Output of a DFT surrogate for known or invented materials.

1. La2Zr3O7Se2(110) slab [No. 36]: ML-r²SCAN ionization energy 5.28 eV
2. CaFe2O4-type SrSc2O4(001) slab: ML-r²SCAN+rVV10 ionization energy 5.51 eV